Surrogate-model predictions (not calculations):

[ML-DFT-r2SCAN] U3TiGe5 (space group No. 193): Drude plasma frequency = 2.14 eV
[ML-DFT-r2SCAN] YRu2Si2 (space group No. 129): Drude plasma frequency = 4.07 eV
[ML-DFT-r2SCAN] Mg3Rh4Ga (space group R-3m): Drude plasma frequency = 6.17 eV
[ML-DFT-r2SCAN] UHf3N4 (space group No. 166): Drude plasma frequency = 4.12 eV
[ML-DFT-r2SCAN] La2Ga3Si2 (space group No. 12): Drude plasma frequency = 4.01 eV
[ML-DFT-r2SCAN] ScRh5GaAs2 (space group P4/mmm): Drude plasma frequency = 3.48 eV
[ML-DFT-r2SCAN] Sc7Co3AsP2 (space group No. 36): Drude plasma frequency = 1.46 eV
[ML-DFT-r2SCAN] GdMnW (space group No. 100): Drude plasma frequency = 2.86 eV